Calculated results with some random noise added

- wurtzite GaN, nearest-neighbour pair of the N interstitial and one N atom in an interstitial position: approximate HSE06 energy lowering upon pairing, N_i(0) + N_i(0) → N_i–N_i(0) 1.88 eV
- wurtzite AlN, O_N-Zr_Al complex: approximate HSE06 binding energy for O_N(-1) + Zr_Al(-1) → O_N–Zr_Al(-2) 1.5 eV
- zinc-blende GaAs, Be on Ga's site next to Cu on Ga's site: approximate HSE06 thermodynamic 0/-1 level above the valence band 0.23 eV
- bixbyite In2O3, complex of Mg substituting for In and the V_In defect at nearest-neighbour separation: approximate HSE06 location of ε(0/-1) above the valence band edge 1.42 eV
- diamond-cubic Ge (Fd-3m), complex of Ga at a site normally held by Ge and Ga at a site normally held by Ge at nearest-neighbour separation: approximate HSE06 Fermi-level-dependent binding energy at the conduction band's bottom -0.72 eV
- corundum (Al2O3), N on the O sublattice in the first coordination shell of a single Al vacancy: approximate HSE06 (remark: N_O–v_Al(+1) can rearrange into a lower defect; N_O–v_Al can rearrange into a lower defect; v_Al can rearrange into a lower defect) pair binding energy (N_O(+1) + v_Al(0) → N_O–v_Al(+1)) 4.86 eV
- hafnon, HfSiO4, interstitial Co atoms with charge +1, unpaired electrons: 2: approximate HSE06 (remark: By the program's test, r2SCAN's top is a crossing of two electronic states, and not a smooth saddle) long-range migration barrier (along [0 0 1]) 0.77 eV
- Hf0.5Zr0.5O2 in hafnia's polar orthorhombic form, with Hf and Zr in alternate (001) planes, complex of substitutional Mg on the Hf sublattice and Sr at a Hf site: approximate HSE06 (remark: the host may rearrange around Mg_Hf–Sr_Hf(-2)) binding energy (attraction positive) for Mg_Hf(-2) + Sr_Hf(0) → Mg_Hf–Sr_Hf(-2) 1.54 eV
- 4H-SiC, O in place of one C atom beside C on the Si site: approximate HSE06 binding energy (Fermi level at the valence band's top) 1.7 eV
- monoclinic HfO2, Mg_Hf-V_O complex: approximate HSE06 (remark: at or just beyond a band edge in HSE06) -2/-3 ionization level above the VBM 5.49 eV
- zinc-blende SiGe (F-43m), C_Si-Sn_Ge complex, an ordered alloy: approximate HSE06 (remark: C_Si–Sn_Ge(0) can rearrange into a lower defect; C_Si(0) can rearrange into a lower defect; Sn_Ge(0) can rearrange into a lower defect) binding energy (positive if they attract) (Fermi level at the valence band's top) 0.19 eV
- m-ZrO2, nearest-neighbour pair of substitutional Mg on the Zr site and Ta at a site normally held by Zr: approximate HSE06 (remark: the host may rearrange around Mg_Zr–Ta_Zr(+2); the host may rearrange around Mg_Zr–Ta_Zr(+1)) +2/+1 charge-state transition energy above the VBM 0.56 eV
- silicon, nearest-neighbor pair of Sn on the Si site and an In atom occupying a Si site: approximate HSE06 binding energy (positive if they attract) (In_Si(-1) + Sn_Si(0) → In_Si–Sn_Si(-1)) -0.09 eV
- wurtzite ZnO (P63mc), silver at a zinc site paired with tin at a zinc site: approximate HSE06 binding energy (positive if they attract) (Fermi level at the conduction band's bottom) 0.66 eV
- α-quartz SiO2, Si vacancy adjacent to the V_O defect: approximate HSE06 binding energy in the neutral charge state 5.31 eV
- InGaZnO4 (P2/m), complex of Al on the Zn sublattice and Sn occupying one In site at nearest-neighbour separation, an ordered alloy: approximate HSE06 binding energy for E_F pinned at the conduction band's bottom -0.05 eV
- zinc-blende InP, Sn on In's site next to a vacancy of In: approximate HSE06 (remark: Sn_In–v_In(0) can rearrange into a lower defect; Sn_In–v_In can rearrange into a lower defect; v_In(0) can rearrange into a lower defect; the host may rearrange around v_In(0); v_In can rearrange into a lower defect) neutral binding energy 1.05 eV
- hexagonal BN, B in place of one N atom next to interstitial H: approximate HSE06 energy gain upon B_N(0) + H_i(+1) → B_N–H_i(+1) 0.37 eV
- C-type Sc2O3, Mg on Sc's site next to Si on Sc's site: approximate HSE06 binding energy for E_F pinned at the conduction band's bottom 0.18 eV
- beta-Ga2O3 (C2/m), nearest-neighbour pair of Ga at an interstitial site and one Al atom in place of a host Ga atom: approximate HSE06 energy lowering upon pairing, Al_Ga(0) + Ga_i(+3) → Al_Ga–Ga_i(+3) 0.14 eV
- hexagonal La2O3, substitutional nitrogen on the oxygen sublattice next to a vacancy on the oxygen site: approximate HSE06 (remark: N_O–v_O(+7) has rearranged away from the named sites; N_O–v_O(+7) may not be converged; N_O–v_O(+6) has rearranged away from the named sites; N_O–v_O(+6) may not be converged; a level of N_O–v_O may be missing) location of ε(+7/+6) above the valence band edge 0.56 eV
- Y3Al5O12 (Ia-3d), +2 state of mobile interstitial Mo, garnet, unpaired electrons: 2: approximate r2SCAN migration enthalpy (in all three dimensions) 1.36 eV
- rutile GeO2, Au atom at an interstitial site in the +3 charge state: approximate HSE06 activation energy for migration (along [0 0 1]) 0.52 eV
- cubic diamond (C), O occupying one C site with O at a site normally held by C as its nearest neighbour: approximate HSE06 binding energy in the neutral charge state 4.74 eV